# Predictions of a model fitted to DFT for possibly hypothetical materials (not first-principles results)

- Sr12Ac2Zr9SO32 (P1, no. 1): ML-r2SCAN+rVV10 cohesion energy 6.74 eV atom⁻¹
- Pt9Pd2Sn (P4/mmm): ML-DFT (r2SCAN) cohesion energy 5.38 eV atom⁻¹
- NiGa2As2O7 (R32): ML-DFT (r2SCAN) cohesion energy 4.54 eV atom⁻¹
- Rb2NaSnOF5 (I4mm, no. 107): ML-DFT (r2SCAN) cohesion energy 4.06 eV atom⁻¹
- Ba2GdTaO6 (Fm-3m): ML-DFT (r2SCAN) cohesion energy 6.73 eV atom⁻¹
- Sr4Pd2Ca3 (C2/m, no. 12): ML-DFT (r2SCAN) cohesion energy 2.73 eV atom⁻¹
- YRh2Hg (P4/mmm, no. 123): ML-r2SCAN+rVV10 cohesion energy 4.74 eV atom⁻¹
- Na11Bi5O11 (Cm, no. 8): ML-r2SCAN+rVV10 cohesion energy 3.56 eV atom⁻¹
- BaTi2Te5 (P2/c, no. 13): ML-DFT (r2SCAN) cohesion energy 3.95 eV atom⁻¹
- Mg2InSbN4 (Pc, no. 7): ML-DFT (r2SCAN) cohesion energy 3.87 eV atom⁻¹
- Y6SbBi2Ca3 (C2/m): ML-r2SCAN+rVV10 cohesion energy 4.06 eV atom⁻¹
- PdTiRuO6 (Cmmm, no. 65): ML-DFT (r2SCAN) cohesion energy 5.19 eV atom⁻¹